{"formula": "NpSbO₅", "sg": "No. 15", "xc": "ML-r2SCAN+U", "predicted E_gap [eV]": 1.56}
{"formula": "alpha-W", "case": "ruthenium dissolved at low concentration", "xc": "ML-DFT (r2SCAN)", "enthalpy of solution from the pure element [eV]": 0.86}
{"formula": "MgFe2TiO6", "sg": "R3", "case": "Fe vacancy, in the growth that favours it most", "xc": "ML-r2SCAN with HSE06 band edges", "remark": "further charges may be stable", "defect formation enthalpy with the Fermi energy at midgap [eV]": 2.58}
{"formula": "Rh(NH₃)₃I₃", "sg": "No. 11", "xc": "ML-r2SCAN+rVV10", "average electron effective mass [m₀]": 1.29}
{"formula": "Ti₃V₂Au₃(112̄2) slab", "sg": "No. 193", "xc": "ML-DFT (PBEsol)", "surface energy γ [J m-2]": 2.07}
{"formula": "Y₀.₅La₀.₅ScO₃/PbHfO₃ heterostructure (substrate: Ca₀.₅Pb₀.₅HfO₃(001))", "xc": "an ML model of a dielectric-dependent hybrid + SOC", "remark": "this method failed a lab check", "ΔEc (PbHfO₃ relative to La₀.₅Y₀.₅ScO₃) [eV]": -2.06}
{"formula": "Zr₃Pd₂Si₄", "sg": "No. 12", "xc": "ML-DFT (r2SCAN)", "shear modulus of elasticity [GPa]": 78}
{"formula": "K₃Sc₁₄CoBr₂₁Cl₂₆", "sg": "No. 40", "xc": "ML-hybrid DFT (HSE06)", "predicted E_gap [eV]": 3.79}
{"formula": "Pnnm RuAs2(001) on P63/mmc BN(0001)", "xc": "ML-r2SCAN+rVV10 with HSE06 band edges", "ΔEv (RuAs₂ relative to BN) [eV]": 2.08}
{"formula": "ScNbOs2", "sg": "P4/mmm", "case": "Sc and Nb on each other's sites, charge: 0", "xc": "ML-DFT (r2SCAN)", "formation energy of a pair of neighbouring anti-site defects [eV]": 0.09}
{"formula": "La₃C₁₂As₂", "sg": "No. 164", "xc": "ML-DFT (r2SCAN)", "shear modulus of elasticity [GPa]": 61}
{"formula": "monolayer TiS3 on TaN(100)", "xc": "ML-r2SCAN+rVV10 with HSE06 band edges", "remark": "this method failed a lab check", "Ec − EF at the interface [eV]": 0.02}
{"formula": "Cu₂BeSnTe₄", "sg": "No. 82", "case": "Zn substituting for Be (Zn_{Be})", "xc": "ML-hybrid DFT (HSE06)", "remark": "further charges may be stable", "(+/0) thermodynamic transition level above the valence band edge [eV]": 0.01}
{"formula": "Sr₂CoGe₂O₇", "sg": "No. 113", "xc": "ML-hybrid DFT (HSE06)", "high-frequency dielectric constant ε∞": 2.97}
{"formula": "Rb₂NaScF₆", "sg": "No. 225", "case": "F vacancy (V_{F})", "xc": "ML-DD-RSH-CAM", "remark": "further charges may be stable", "(0/−) thermodynamic transition level above the valence band edge [eV]": 9.34}
{"formula": "RaY₂Si₂O₇F₂(110) slab", "sg": "No. 2", "case": "from the bulk band edges", "xc": "ML-hybrid DFT (HSE06)", "E_vac − E_VBM [eV]": 7.47}
{"formula": "Y(0001)/MgF₂(100) (rutile type)", "xc": "ML-r2SCAN+rVV10 with HSE06 band edges", "Ec − EF at the interface [eV]": 1.81}
{"formula": "Mn₂Nb₃O₈", "sg": "No. 64", "xc": "ML-DFT (r2SCAN)", "compression modulus [GPa]": 154}
{"formula": "SrCuTi₄O₁₀", "sg": "No. 130", "case": "at T = 300 K", "xc": "ML-DFT (r2SCAN)", "lattice thermal conductivity without isotope scattering [W m⁻¹ K⁻¹]": 3.3}
{"formula": "HgCdSbBr bilayer", "xc": "ML-r2SCAN+rVV10", "remark": "this method failed a lab check", "reversible work of separation per unit interface area [J m-2]": 0.313}
{"formula": "AgCd2AlO4", "sg": "I-42m", "case": "Si on Al's site", "xc": "ML-r2SCAN with HSE06 band edges", "remark": "further charges may be stable", "(+/0) thermodynamic transition level above the valence band edge [eV]": 1.38}
{"formula": "amorphous Y71Sr29 oxide", "xc": "ML-r2SCAN+rVV10", "remark": "a learned potential made the glass", "Young's modulus E [GPa]": 86}
{"formula": "AgPbOBr(001) slab", "sg": "No. 129", "xc": "an ML model of the study of adsorption in HSE06+D4 (starting from r2SCAN's structures)", "NH₃ adsorption energy (HSE06+D4) [eV]": -0.69}
{"formula": "ScAuSn", "sg": "No. 216", "case": "Zr substituting for Sc (Zr_{Sc})", "xc": "ML-hybrid DFT (HSE06)", "remark": "further charges may be stable", "(+/0) thermodynamic transition level above the valence band edge [eV]": 0.29}